Estimated by a model fitted to DFT

monoclinic HfO2 (P21/c), Lu substituting for Hf paired with Si in place of one O atom / estimated HSE06 / binding energy (positive if they attract) (Lu_Hf(-1) + Si_O(-1) → Lu_Hf–Si_O(-2)) -0.1 eV